formula & symmetry & system & theory & remark & result \\
\hline
NaSb0.25Ta0.75O3–KSb0.25Ta0.75O3 heterointerface, (001) orientation, at the in-plane lattice constant of LaAlO3 & - & - & an ML model of a dielectric-dependent hybrid + spin-orbit coupling & this method failed a lab check & VBM of NaTa0.75Sb0.25O3 relative to KTa0.75Sb0.25O3 -0.14 eV \\
Mg3N2 & Ia-3 & Mg migration by the vacancy mechanism, charge: 2, path: the easiest & ML-HSE06 on a learned potential's paths & - & migration energy 0.91 eV \\
silver copper fluoride (Ag4Cu3F10) & Immm & - & ML-r2SCAN+U & without LO-TO splitting & maximum zone-center phonon frequency (no LO-TO splitting) 501 cm-1 \\
a-(SiO2)0.628(MgO)0.309(Al2O3)0.064 & - & - & ML-DFT-r2SCAN & a learned potential made the glass & estimated band gap including tail states 4.37 eV \\